{"formula": "Ga2GeTe(110) surface", "sg": "I-42d", "xc": "ML-r2SCAN+rVV10", "VBM depth below vacuum [eV]": 4.84}
{"formula": "ordered Sc3CoSe0.5S1.5", "sg": "C2/m", "xc": "ML-r2SCAN+rVV10", "formation enthalpy [eV per atom]": -1.40}
{"formula": "InAs/In0.75Al0.25P on AlAs0.55Sb0.45(001)", "xc": "ML-HSE06 + spin-orbit coupling", "remark": "this method failed a lab check", "CBO (In0.75Al0.25P relative to InAs) [eV]": 0.82}
{"formula": "film of Pb (111) on diamond-type C (001)", "xc": "ML-r2SCAN+rVV10", "remark": "this method failed a lab check", "work of separation [J/m2]": 1.68}
{"formula": "Nb3S8TmW", "sg": "Cmcm", "xc": "ML-r2SCAN meta-GGA", "modulus of rigidity (G) [GPa]": 53}
{"formula": "NiRh2Ir8", "sg": "C2/m", "xc": "ML-r2SCAN meta-GGA", "K0 [GPa]": 344}
{"formula": "crystalline Ta3HfN4 on amorphous HfSiO4", "xc": "ML-r2SCAN meta-GGA", "remark": "a learned potential made the glass; this method failed a lab check", "EWF [eV]": 4.83}
{"formula": "Hf4N9Sc6", "sg": "P2/c", "xc": "ML-r2SCAN meta-GGA", "predicted band gap [eV]": 0.00}
{"formula": "I6Na2Tc", "sg": "Fm-3m", "xc": "ML-r2SCAN+rVV10", "conduction-band effective mass [m0]": 1.27}
{"formula": "Fe4GeMn(01-11) surface", "sg": "P-3m1", "xc": "ML-r2SCAN meta-GGA", "E_surf [J/m2]": 1.97}
{"formula": "AgCrF6", "sg": "R-3", "xc": "ML-r2SCAN+U and HSE06", "ε(0)": 7.4}
{"formula": "Sr4Hf3TiO12", "sg": "P-1", "xc": "ML-r2SCAN meta-GGA", "remark": "without LO-TO splitting", "top zone-centre optical mode [cm⁻¹]": 831}
{"formula": "Be(0001) on NaTaO3(010) (orthorhombic perovskite structure)", "xc": "ML-r2SCAN+rVV10", "remark": "this method failed a lab check", "work of separation [J/m2]": 0.59}
{"formula": "V3Pt on AlN(0001)", "xc": "ML-r2SCAN with HSE06 band edges", "remark": "this method failed a lab check", "electron Schottky barrier [eV]": 2.61}
{"formula": "PdSe2 monolayer contacted by NbC (100)", "xc": "ML-r2SCAN+rVV10 with HSE06 band edges", "remark": "this method failed a lab check", "electron Schottky barrier [eV]": 0.72}
{"formula": "CaO4RaTi", "sg": "P21/m", "xc": "ML-r2SCAN meta-GGA", "conduction-band effective mass [m0]": 0.61}